Estimates, from a fitted model

Columns: ML-estimated relative permittivity; ML-estimated compression modulus [GPa]; ML-estimated shear modulus [GPa]; ML-estimated highest phonon frequency [THz]
Cu1.372K0.588Se: 12 40 17 6.33
TiAg4O4: 11 75 15 20.0
TlGa3I10: 7.1 11 6.2 6.94
Ba0.99Fe0.01Ho2CuO5: 17 140 66 20.7
C5H7MnS7: 5.2 14 7.2 79.1
Sb0.9Sn0.1Te: 140 36 18 4.84
Al0.42Sc0.58N: 30 200 140 22.3
LiVBeO4: 7.3 68 43 29.6
Sr3MnNb2O9: 40 140 72 24.3
MgH8WO8: 6.0 31 17 91.5
Rb0.8K0.2Cl: 5.0 17 8 4.36
SrHf0.18Ti0.82O3: 220 160 100 22.2
ScFe2TaO6: 21 170 67 22.9
Ge0.59Sn0.41N: 18 100 74 23.7
HO3: 4.6 8 7.2 85.6
Li2CdZrO4: 19 110 58 19.1
Gd2CdTe4Se2O17: 14 51 26 24.9
NdNbSi3RuO12: 10 130 57 33.3
SeF4 (selenium tetrafluoride): 7.0 11 7.0 22.7
Al4Ga3As7: 11 75 44 11.2
Rb2Na3P3O10: 6.3 39 22 34.4
MgP2: 9 51 25 14.4
Sr3CuCl8: 6.8 35 14 8.23
hexagonal SrTi(GeSe3)3 (space group No. 188): 16 33 15 10.1